Output of a DFT surrogate for real and hypothetical materials:

crystal	theory	remark	unrelaxed work of separation [J/m²]
OsSi$_{3}$/amorphous HfO$_{2}$ interface	ML-r2SCAN	a learned potential made the glass	1.99
largely disordered LaPt/amorphous Al$_{2}$O$_{3}$ interface	ML-r2SCAN	a learned potential made the glass	3.05
crystalline Ag$_{3}$Hf/amorphous ZrO$_{2}$ interface	ML-r2SCAN	a learned potential made the glass	2.54
crystalline CdC/amorphous Al$_{2}$O$_{3}$ interface, interfacial oxygen 4.5 nm⁻²	ML-r2SCAN	a learned potential made the glass	2.54
PbPt/amorphous HfSiO$_{4}$ interface	ML-r2SCAN	a learned potential made the glass	0.24
Ir$_{3}$Hf/amorphous HfO$_{2}$ interface	ML-r2SCAN	a learned potential made the glass	2.98
Fe3Co on amorphous ZrO2	ML-r2SCAN	a learned potential made the glass	2.27
crystalline Ti3Hf on amorphous ZrO2	ML-r2SCAN	a learned potential made the glass	4.87
Mo$_{3}$Sc/amorphous HfSiO$_{4}$ interface, interfacial oxygen 7 nm⁻²	ML-r2SCAN	a learned potential made the glass	2.28
Ta$_{3}$Ti/amorphous ZrO$_{2}$ interface	ML-r2SCAN	a learned potential made the glass	4.03
Ta$_{3}$Re/amorphous ZrO$_{2}$ interface	ML-r2SCAN	a learned potential made the glass	3.70
TiSi/amorphous Al$_{2}$O$_{3}$ interface	ML-r2SCAN	a learned potential made the glass	1.76